Task: estimate the ML-r²SCAN, quasi-harmonic to first order result for Li3BMo2C2N2 in P63/mmc.
Answer: mean linear thermal expansion coefficient at 300 K from r2SCAN 8.1 ×10⁻⁶ K⁻¹